This document contains no calculations or measurements, only machine-learned estimates of what each named method would give. Some random noise has been added.

[ML-estimated HSE06 hybrid DFT] The association energy (positive if bound) for neutral pair from neutral constituents for a pair made of the O interstitial and an As-on-Si substitution (Oᵢ–As_{Si}) in zinc blende Si₀.₅Ge₀.₅ (an ordered alloy) is about 0.6 eV.
With ML-estimated HSE06 hybrid DFT, the E_b (neutral defects, positive if bound) for a defect pair of a vanadium-on-Ge substitution and a Co-on-Ge substitution in zinc-blende GeSi (ordered alloy phase) is 1.12 eV.
We report the ML-estimated HSE06 hybrid DFT total neutral-cluster binding energy for a single Sb2AsV defect in Si as 4.9 eV.
The ML-estimated HSE06 hybrid DFT data give the pair binding energy for neutral pair from neutral constituents (isolated defects minus complex) for the (Ru$_{\mathrm{Ge}}$ + W$_{\mathrm{i}}$) complex in Ge as 1.9 eV.
This section concerns a dopant-vacancy complex of composition Al2BeV in diamond cubic Si (Fd-3m), whose total binding energy (energy released on assembling the neutral cluster from isolated neutral defects) in ML-estimated HSE06 hybrid DFT is 3.7 eV.
Property: binding energy of the complex (neutral defects, positive = bound); system: the Fe_Ge–Al_Ge complex in zinc blende SiGe (#216, chemically ordered alloy); ML-estimated HSE06 hybrid DFT value: 0.41 eV.
The ML-estimated HSE06 hybrid DFT total association energy (energy released when the vacancy and all dopants come together, all species neutral) for the C2B2V cluster in diamond cubic elemental silicon (Fd-3m) is 2.3 eV.
